Learned estimates of DFT results for known or invented materials

formula	method	result
monoclinic PbTi3O7(001) on top of trigonal SrZn2As2(10-11)	ML-r2SCAN+rVV10 with HSE06 band edges	valence band offset ΔEv (positive if lower in SrZn2As2) -2.80 eV
hexagonal InGaO3(0001) on top of orthorhombic SrCO3(101)	ML-r2SCAN+rVV10 with HSE06 band edges	valence band offset ΔEv (positive if lower in SrCO3) -0.47 eV